compound & symmetry & functional & predicted least direct gap [eV] \\
\hline
K$_{2}$Cu$_{2}$MgI$_{6}$ & P2$_{1}$/m & ML-HSE & 3.36 \\
NaBaBS$_{3}$ & P2/c & ML-r²SCAN+rVV10 & 2.69 \\
Lu$_{2}$HFeO$_{5}$ & R3m & ML-r²SCANh & 3.02 \\
LiAlSnS$_{4}$ & Imma & ML-HSE06+D3 & 2.23 \\
Be$_{4}$Si$_{4}$SbAs$_{7}$ & P1 & ML-HSE & 1.61 \\
N$_{7}$H$_{4}$O$_{2}$AlZn & C2/c & ML-r²SCAN+rVV10 & 4.09 \\
Tl$_{2}$ZrW$_{3}$O$_{12}$ & R$\bar{3}$m & ML-HSE & 4.00 \\
C$_{12}$H$_{8}$ClF$_{3}$N$_{2}$O$_{3}$ & P$\bar{1}$ & ML-HSE & 3.57 \\
ZnBeS2 & Pmn21 & ML-r²SCAN+rVV10 & 3.53 \\
K$_{2}$Rb$_{2}$Hf$_{2}$Sb$_{2}$TeO$_{11}$ & P2$_{1}$/c & ML-r²SCAN & 2.46 \\
K$_{3}$Rb$_{3}$Mg$_{2}$CdBr$_{12}$ & C2/m & ML-r²SCAN+rVV10 & 3.60 \\
C$_{8}$H$_{23}$AgTe$_{2}$O$_{5}$ & P$\bar{1}$ & ML-HSE & 3.74 \\